Rough figures, taken from calculations and perturbed at random

1. m-ZrO2, La substituting for Zr: approximate HSE06 (remark: the host may rearrange around La_Zr(+1)) ε(0/+1) − Ev 0.32 eV
2. bixbyite Y2O3, H–vacancy defect pair (H_i–v_Y): approximate HSE06 (remark: the host may rearrange around v_Y–H_i(+2); the host may rearrange around v_Y(+1)) Eb (positive if bound) for (v_Y-H_i)^•• from v_Y^• + H_i^• 0.99 eV
3. α-quartz SiO2 (P3221, trigonal), H–As defect pair (H_i–As_Si): approximate HSE06 (remark: As_Si–H_i(+2) is lower with its parts further apart) Eb (positive if bound) for (As_Si-H_i)^•• from As_Si^• + H_i^• -1.33 eV
4. theta-Al2O3, Si–N defect pair (Si_Al–N_O): approximate HSE06 Eb (positive if bound) for neutral defects 5.12 eV
5. monoclinic HfO2, Cu–Ca defect pair (Cu_i–Ca_Hf): approximate HSE06 Eb (positive if bound) for (Ca_Hf-Cu_i)′ from Ca_Hf′′ + Cu_i^• 1.25 eV
6. rutile TiO2, Nb–Al defect pair (Nb_Ti–Al_Ti): approximate HSE06 (remark: sensitive to the host's soft mode) ε(0/+1) − Ev 0.22 eV
7. HfZrO4 (Pc, monoclinic), Sc–Mg defect pair (Sc_Hf–Mg_Hf), an ordered alloy: approximate HSE06 Eb (positive if bound) for (Mg_Hf-Sc_Hf)′′′ from Mg_Hf′′ + Sc_Hf′ -0.14 eV
8. wurtzite AlN, Si–O defect pair (Si_Al–O_N): approximate HSE06 (remark: at or just beyond a band edge in HSE06) ε(−2/−1) − Ev 5.41 eV
9. 4H-SiC, F–B defect pair (F_i–B_C): approximate HSE06 Eb (positive if bound) for neutral defects 3.32 eV
10. zinc-blende BAs, Si–C defect pair (Si_B–C_As): approximate HSE06 Eb (positive if bound) for neutral defects 3.8 eV
11. HfSiO4 (I41/amd), Y on Hf's site: approximate HSE06 ε(−1/0) − Ev 0.6 eV
12. monoclinic Ga2O3, N–C defect pair (N_O–C_O): approximate HSE06 ε(−1/+1) − Ev 2.79 eV
13. zinc-blende AlAs, Si–O defect pair (Si_Al–O_As): approximate HSE06 ε(0/+1) − Ev 0.38 eV
14. InGaZnO4 (P2/m, monoclinic), W–Sn defect pair (W_In–Sn_In), an ordered alloy: approximate HSE06 (remark: Sn_In–W_In(+4) may not be converged; W_In(+3) may not be converged) Eb (positive if bound) for (Sn_In-W_In)^•••• from Sn_In^• + W_In^••• -0.65 eV
15. GaP (F-43m, cubic), interstitial Sb (Sb_i) diffusion, zinc-blende, q = -1: approximate HSE06 Em (3D) 1.51 eV
16. diamond cubic Si (Fd-3m), Bi on Si's site next to S on Si's site: approximate HSE06 Eb (positive if bound) for (Bi_Si-S_Si)^• from Bi_Si^• + S_Si^× 1.57 eV